Estimates, from a fitted model

# ML-estimated thermal conductivity λ [W/(m K)]; ML-estimated Debye temperature [K]; ML-estimated highest optical mode frequency [meV]; ML-estimated melting point [kelvins]
GaAs0.25Sb0.75 = 10.6 280 30.8 1000
silver palladium sulfide Ag3PdS4 [I-42m, no. 121] = 0.88 180 45.3 880
CsLiHgI2Cl2 = 0.373 100 43.6 600
YAsO = 4.84 350 61.3 1900
Ag3GeP7 = 1.56 320 58.4 1000
Fe1.96Mg0.04SiO4 [Pnma, no. 62] = 2.91 510 118 1600
cobalt nickel germanide Co2NiGe2 = 21.0 400 40.5 1300
scandium sulfide ScS2 = 4.18 390 54.9 1600
Ca1.004Mg0.982Mn0.003Fe0.011Ru0.3C1.7O6 = 4.31 540 178 1300
Re3S4Cl = 2.32 190 60.7 1200
Gd4Al5Fe3O18 = 4.59 600 101 2000
magnesium zirconium tin oxide Mg2Zr0.1Sn0.9O4 = 7.6 590 90.2 2200
CoPS4 = 4.25 280 74.9 970
Ga0.95Yb0.05BO3 [R-3c, no. 167] = 11.4 690 164 1500
Ca4ScB3O10 = 2.62 570 165 1700
Mg2Ge0.08Si0.92 = 4.94 570 35.3 1300
MgGePN [I-42d, no. 122] = 17.6 500 79.6 1400
dicalcium diarsenate (Ca2As2O7) = 3.92 460 119 1500
Ba2LaB2S6Br = 0.84 230 114 1300
rubidium indium arsenide Rb2InAs2 = 1.00 160 27.3 990
calcium cerium mercury sulfide Ca4Ce2Hg2S9 = 1.19 260 41.2 1600
Zn4BaSi2O9 = 2.66 400 124 1700
LuCsTe2O8 = 2.47 290 105 1500
aluminum gallium arsenide Al0.4Ga0.6As = 13.1 350 46.4 1500
CdSiSb2 = 4.68 220 41.5 820
sodium gallium selenide NaGaSe2 = 1.62 210 32.5 1000
Cd4TePO = 1.14 190 52.1 1100
Mg2C [Fm-3m] = 20.4 800 50.1 1800
MoCd2Tm6K2O15 = 1.61 370 94.8 1800
Eu2Sb2O7 = 3.69 420 88.9 1800
Rb3SbS3 = 0.74 160 39.6 910
Co3Ca5B3O9F7 = 2.99 490 146 1500